Machine-learning estimates, not calculations

F-43m TiPtGe(100) on F-43m ZnSe(110)
functional: surrogate r2SCAN+rVV10
separation work: 1.2 J/m²